Neural-network predictions for materials that may not exist.

formula & symmetry & method & constant-volume specific heat capacity at 298 K [J g⁻¹ K⁻¹] \\
\hline
ZnBeS2 & I41/amd & ML-r²SCAN & 0.604 \\
KLuO2 & R-3c & ML-r²SCAN & 0.349 \\
Cs3Ti2O2Br7 & Cmcm, No. 63 & ML-r²SCAN & 0.302 \\
SbSiSe3 & R-3, No. 148 & ML-r²SCAN & 0.300 \\
KYBeF6 & P2_1/m, No. 11 & ML-r²SCAN & 0.725 \\
Cu2GaO4 & I2_13, No. 199 & ML-r²SCAN & 0.519 \\
Ba2SrCuAl2F14 & C2/c, No. 15 & ML-r²SCAN & 0.553 \\
calcium sulfite & P2_1/c, No. 14 & ML-r²SCAN & 0.750 \\
Na4Ca2Ge3O10 & C2/c & ML-r²SCAN & 0.679 \\
ZnNiP2O7 & P-1, No. 2 & ML-r2SCAN+U & 0.602 \\
CsHgAlSe3 & R-3m, No. 166 & ML-r²SCAN & 0.236 \\
Rb2PtSe2 & Immm, No. 71 & ML-r2SCAN+rVV10 & 0.228 \\
HfAs(VO4)3 & R3c, No. 161 & ML-r²SCAN & 0.514 \\
Mg3CdTe3S & P312 & ML-r²SCAN & 0.313 \\
Th2Hf2C3 & Pnnm & ML-r²SCAN & 0.174 \\
Li4Cd2Si3O10 & C2/c, No. 15 & ML-r²SCAN & 0.641 \\
Mg2AgGa3 & C2, No. 5 & ML-r²SCAN & 0.392 \\
Sr2Na(AlO3)2 & C2/m & ML-r²SCAN & 0.616 \\
Rb2AgGaI6 & Fm-3m, No. 225 & ML-r2SCAN+rVV10 & 0.220 \\
Cs2YbF6 & Fm-3m, No. 225 & ML-r2SCAN+U & 0.369 \\
BaMn2Nb2O8 & P-31m, No. 162 & ML-r2SCAN+U & 0.461 \\
ordered Na0.5Li0.5I & R-3c, No. 167 & ML-r2SCAN+rVV10 & 0.342 \\
K2LiInCl6 & Fm-3m, No. 225 & ML-r2SCAN+rVV10 & 0.580 \\
Tl2SnF6 & Fmm2, No. 42 & ML-r2SCAN+U & 0.311 \\
NaGaGeS4 & I-4 & ML-r2SCAN+rVV10 & 0.529 \\
Lu3Mn5O14 & R-3m & ML-r2SCAN+U & 0.396 \\
Ca2GaGeN & P2_1/m, No. 11 & ML-r2SCAN+rVV10 & 0.470 \\
Cs4CdSb2Cl12 & R-3m & ML-r2SCAN+rVV10 & 0.347 \\
Cs2RbH3Se3O12 & P1, No. 1 & ML-r²SCAN & 0.453 \\
Zn4Sr3Si3O12S & P-43n, No. 218 & ML-r²SCAN & 0.509 \\
Ba2Ag2HfSe5 & C2/m, No. 12 & ML-r2SCAN+rVV10 & 0.229 \\
ZnIn2Se2S2 & C2, No. 5 & ML-r2SCAN+rVV10 & 0.312 \\